Approximate values from a learned model for possibly hypothetical materials (not simulated directly)

Crystal, Space group, Method, Compression modulus [GPa]
rhombohedral BaIn2Zn6As2, R-3m, ML-r2SCAN meta-GGA, 54
tetragonal Ti4BBi2, I4/mcm, ML-r2SCAN meta-GGA, 87